ML estimates for real and hypothetical materials

With ML-HSE06, we obtain for CuSc17Ir6O36 (space group P1) an ε_inf of 5.21. With ML-r2SCAN, we obtain for Mn(PtO3)2 (space group Pa-3) an ε_inf of 12.7. Calculations on ZnSiN2 (space group Pna21) with ML-r2SCAN yield an ε_inf of 4.75. Calculations on Cs4Fe3GaBi3H18 (space group P-1) with ML-r2SCAN yield a r2SCAN high-frequency relative permittivity of 4.48. Calculations on Ag5PS4Cl2 (space group Amm2) with ML-HSE06 yield an ε_inf of 5.20. Calculations on LaAl(CrO3)2 (space group R-3) with ML-r2SCAN yield an ε_inf of 4.67. With ML-r2SCAN and r2SCAN+rVV10, we obtain for Sr4SbPO (space group I4mm) an ε_inf of 6.71. Calculations on CaGa2O4 (space group P2/m) with ML-r2SCAN yield a r2SCAN high-frequency relative permittivity of 3.52. With ML-HSE06, we obtain for CaNb(BO3)2 (space group R-3) an ε_inf of 3.39. Calculations on NiTa2O6 (space group P42/mnm) with ML-HSE06, on the structure from r2SCAN+U yield an ε_inf of 4.78. With ML-r2SCAN, we obtain for BaMg2O3 (space group P-3m1) an ε_inf of 3.85. Calculations on BeScAsF2 (space group P3) with ML-r2SCAN yield an ε_inf of 6.77. Calculations on LaAl3Si3P6 (space group P63/m) with ML-r2SCAN yield a r2SCAN high-frequency relative permittivity of 10.3. Calculations on SrSeS2 (space group P-421m) with ML-r2SCAN and r2SCAN+rVV10 yield an ε_inf of 6.37. With ML-r2SCAN, we obtain for BaZnTi2N4 (space group P6322) a r2SCAN high-frequency relative permittivity of 6.96. Calculations on NiRuF6 (space group R-3) with ML-r2SCAN and HSE06 yield an ε_inf of 2.79. Calculations on KMo2O2Cl7 (space group C2/c) with ML-HSE06 yield an ε_inf of 2.96. With ML-PBEsol+U, we obtain for PdF2 (space group P3121) an ε_inf of 4.26. Calculations on Na3NbTeS3 (space group Pm) with ML-r2SCAN yield a r2SCAN high-frequency relative permittivity of 4.25. Calculations on Li2In2TeSeS2 (space group Pm) with ML-HSE06 yield an ε_inf of 5.36. Calculations on Ca15Mg3Ni2O20 (space group Fddd) with ML-HSE06 yield an ε_inf of 3.43. With ML-r2SCAN, we obtain for Y6SeO12 (space group R-3) an ε_inf of 4.04. Calculations on Sn2SrCrO6 (space group C2221) with ML-HSE06 yield an ε_inf of 4.14. Calculations on GeMn2SmO6 (space group P1) with ML-HSE06 yield an ε_inf of 4.79.